Approximate values: calculated results with some random noise added.

What does approximate hybrid DFT (HSE06) give for the energy of the substitutional solute deep inside the Si region, relative to the primary interface site of N substituting for Ge or Si at the Si/Si₀.₇₅Ge₀.₂₅(001) interface (1.66×10¹⁴ per cm²) (remark: another sort of site lies lower; the alloy is an ordered stand-in; a nearly equal site gives another shift)? 0.1 eV.
The energy change on moving the impurity from the main interface site to the Si site in the second atomic layer of Si₀.₅Ge₀.₅ for Ga in place of Ge or Si at the interface of Si0.5Ge0.5 on Si(111) (1.95×10¹⁴ per cm²) (remark: the alloy is an ordered stand-in), according to approximate hybrid DFT (HSE06), is 0.06 eV.
The table lists the approximate hybrid DFT (HSE06) energy of the impurity replacing Si in the third atomic layer of Si₀.₂₅Ge₀.₇₅ with respect to the main interface site for substitutional Te on Ge or Si sites at the Ge/Si₀.₂₅Ge₀.₇₅(001) interface (1.59×10¹⁴ per cm²) (remark: the alloy is an ordered stand-in) as about 0.0 eV.
System: Cd in place of Al or Ga at the interface of AlAs on GaAs(001) (1.56×10¹⁴ per cm²); functional: approximate hybrid DFT (HSE06); energy with respect to the main interfacial site when replacing aluminum in the first atomic layer of AlAs: about 0.05 eV.
In this work, the ΔE (interface interstitial minus main interface site) for F as an interstitial at the interface of Al0.5Ga0.5As on GaAs(001) (1.56×10¹⁴ per cm²) at the approximate DFT (r2SCAN) level is 0.0 eV.
The predicted substitutional impurity energy in the first atomic plane of germanium, referenced to the principal interfacial site for substitutional Tl on Ge or Si sites at the Ge/Si₀.₂₅Ge₀.₇₅(001) interface (1.59×10¹⁴ per cm²) (remark: the alloy is an ordered stand-in), using approximate hybrid DFT (HSE06), is about 0.03 eV.
Here the energy for Si-site substitution in the third atomic layer of Si with respect to the main interfacial site for Bi in place of Ge or Si at the interface of Ge on Si(001) (1.69×10¹⁴ per cm²) is given by approximate hybrid DFT (HSE06) as about 0.04 eV.
In this work, the E_rel (Ge site, Si₀.₅Ge₀.₅ interior, main interface site = 0) for As_Ge or As_Si at the Si₀.₅Ge₀.₅/Si(110) interface (1.19×10¹⁴ per cm²) (remark: the alloy is an ordered stand-in) at the approximate hybrid DFT (HSE06) level is 0.08 eV.
For Te_Ge or Te_Si at the Si₀.₅Ge₀.₅/Si(110) interface (1.19×10¹⁴ per cm²) (remark: the alloy is an ordered stand-in), the energy on the substitutional site in the fifth atomic layer of Si relative to the main interface site at the approximate DFT (r2SCAN) level of theory is -0.02 eV.
The entry for Sb_Ge or Sb_Si at the Si₀.₅Ge₀.₅/Si(110) interface (1.19×10¹⁴ per cm²) (remark: the alloy is an ordered stand-in) records the approximate DFT (r2SCAN) E_rel (Si site, Si₀.₅Ge₀.₅ interior, main interface site = 0) as about 0.07 eV.
With approximate DFT (r2SCAN), the energy change on moving the impurity from the main interface site to the Ga site in the second atomic layer of GaAs for a substitutional Zn impurity (Al or Ga site) at the Al₀.₅Ga₀.₅As/GaAs(001) interface (1.56×10¹⁴ per cm²) is about -0.01 eV.
The approximate DFT (r2SCAN) data give the energy of the substitutional solute deep inside the Si region, relative to the primary interface site for the Ge/Si(111) heterojunction with Bi on an interfacial Ge or Si site (1.95×10¹⁴ per cm²) as about 0.0 eV.
The approximate DFT (r2SCAN) data give the energy change on moving the impurity from the main interface site to the Ga site in the second atomic layer of In₀.₂₅Ga₀.₇₅As for a substitutional Si impurity (Ga or In site) at the In₀.₂₅Ga₀.₇₅As/GaAs(001) interface (1.56×10¹⁴ per cm²) as about 0.03 eV.
